Properties predicted by machine learning for real and hypothetical materials

[ML-DFT-r2SCAN] monoclinic ZrHfCl8 (#5): modulus of rigidity = 5.8 GPa
[an ML model of the study of a defect (r2SCAN, against HSE06's band edges)] tetragonal CdBeSi2As4 (#121), point defect Co_Si (remark: further charges may be stable): defect formation enthalpy at mid-gap EF under the growth conditions most favourable to the defect = 1.82 eV